Q: What does ML-r2SCAN meta-GGA give for SnHgRb<sub>2</sub>Te<sub>4</sub> (I-42m)?
A: The estimated band gap is 0.9 eV.

Q: What does ML-HSE06+SOC give for the In<sub>0.0625</sub>Ga<sub>0.9375</sub>As/In<sub>0.125</sub>Al<sub>0.875</sub>P heterojunction (substrate: GaAs(110)) (remark: this method failed a lab check)?
A: The hole barrier from the first layer into the second is 0.9 eV.

Q: What does ML-r2SCAN+rVV10 with HSE06 band edges give for P3221 SiO2(10-10) on P-3m1 ThCu2P2(0001)?
A: The valence offset (film less substrate) is -3.8 eV.

Task: estimate the ML-r2SCAN+rVV10 result for fluorite ThO<sub>2</sub>(111)/rhombohedral RbDyS<sub>2</sub>(0001) (remark: this method failed a lab check).
Answer: work of separation 0.2 J/m²

Q: What does ML-r2SCAN+U give for Ba2Mn2AlF11 (P32)?
A: The hole mass is 37 m_e.

Q: What does ML-r2SCAN meta-GGA give for Ta<sub>3</sub>Bi<sub>8</sub>Y<sub>4</sub>PO<sub>28</sub> (001) (P2/m)?
A: The surface energy is 0.7 J/m2.

Q: What does ML-r2SCAN with HSE06 band edges give for a substitutional Sc impurity at the Ba site (Sc<sub>Ba</sub>) in La<sub>2</sub>BaS<sub>4</sub> (Pnma) (remark: further charges may be stable)?
A: The transition level above valence band (0/-1) is 2.9 eV.

Q: What does ML-r2SCAN meta-GGA give for GaHgCuS<sub>3</sub> (P222<sub>1</sub>) (temperature: 300)?
A: The mean lattice thermal conductivity with one isotope of each element at 300 K by the Boltzmann equation in r2SCAN is 1.2 W/(m K).

Task: estimate the ML-r2SCAN+rVV10 with HSE06 band edges result for a film of rhombohedral Bi(01-12) on chalcopyrite AgAlTe<sub>2</sub>(110) (remark: this method failed a lab check).
Answer: electron barrier 1.2 eV

Q: What does ML-r2SCAN meta-GGA give for Ca<sub>3</sub>C<sub>3</sub>Br<sub>2</sub> (041) (Cmcm)?
A: The surface energy is 0.5 J/m2.

Task: estimate the ML-r2SCAN meta-GGA result for AuV<sub>4</sub>SbN<sub>2</sub> (P-6m2).
Answer: formation energy -0.7 eV/atom

Task: estimate the ML-r2SCAN with HSE06's shift result for amorphous Ge<sub>0.03</sub>Se<sub>0.47</sub>S<sub>0.5</sub> (remark: a learned potential made the glass; this method failed a lab check).
Answer: estimated Tauc gap 1.9 eV

Task: estimate the ML-r2SCAN meta-GGA result for half-Heusler SnPtHf.
Answer: hole mass 0.6 m_e

Task: estimate the ML-r2SCAN+rVV10 with HSE06 band edges result for a vacancy on the Mg sublattice (V<sub>Mg</sub>) in Cd<sub>2</sub>MgS<sub>3</sub> (Cmc2<sub>1</sub>) (in the growth that favours it most) (remark: further charges may be stable).
Answer: formation energy with Fermi level in mid gap 2.2 eV

Q: What does ML-r2SCAN meta-GGA give for MgCa<sub>3</sub>Te<sub>4</sub> (210) (P4/mmm)?
A: The surface energy is 0.4 J/m2.

Task: estimate the ML-r2SCAN meta-GGA result for Al<sub>3</sub>DyNd<sub>3</sub> (Cm).
Answer: bulk modulus 52 GPa